Properties predicted by machine learning for known or invented materials (not first-principles results)

Crystal & Symmetry & Case & Theory & Remark & Result \\
\hline
melt-quenched amorphous 75.8HfO2-18.9ZrO2-5.3La2O3 (mol%) & - & - & ML-r²SCAN with HSE06's shift & a learned potential made the glass; this method failed a lab check & predicted Tauc gap 5.36 eV \\
melt-quenched amorphous 58ZrO2-42PbO (mol%) & - & - & ML-r²SCAN+rVV10 & a learned potential made the glass & density 6.61 g/cm³ \\
Mg & P6_3/mmc, #194 & Mn in dilute solid solution & ML-DFT-r2SCAN & - & heat of solution from its element 0.44 eV \\
a-Sb12Sc88 & - & - & ML-r²SCAN+rVV10 & a learned potential made the glass & density 3.55 g/cm³ \\
1L WSe2 channel with an a-P0.8La0.2O2.3 dielectric & - & - & ML-r²SCAN with hybrid band edges & a learned potential made the glass; this method failed a lab check & electron barrier 2.54 eV \\
Cmcm YGe(001) on Cmc21 Ge2ON2(110) & - & - & ML-r²SCAN+rVV10 & this method failed a lab check & work of separation 2.22 J/m² \\
Sc4C3 & I-43d, #220 & - & ML-DFT-r2SCAN & - & electronic permittivity by r2SCAN 16.0 \\
Na6ZnAl5 & C2/m, #12 & - & ML-DFT-r2SCAN & - & plasma frequency 3.86 eV \\
a-Al2O3 covered by crystalline W3ZnN4, with 2 O/nm² at the interface & - & - & ML-DFT-r2SCAN & a learned potential made the glass; this method failed a lab check & effective work function 5.02 eV \\
junction between GaAs and GaAs1−xSbx (x = 0.625), pseudomorphic on GaAs(110) & - & - & ML-HSE06 with spin–orbit coupling & this method failed a lab check & electron barrier from the first layer into the second 0.05 eV \\
amorphous Se15Sb19Te66 & - & - & ML-r²SCAN+D3 & a learned potential made the glass & predicted gap without tail states 0.89 eV \\
Sn4As & R-3m, #166 & - & ML-DFT-r2SCAN & - & resistivity at 300 K 20.0 μΩ cm \\